{"compound": "Au₃GdGe₂", "space_group": "P4/mmm", "method": "ML-r2SCAN", "elastic constant (C33) [GPa]": 143}
{"compound": "MoS₂SbU", "space_group": "P2₁/m", "method": "ML-r2SCAN", "elastic constant (C33) [GPa]": 128}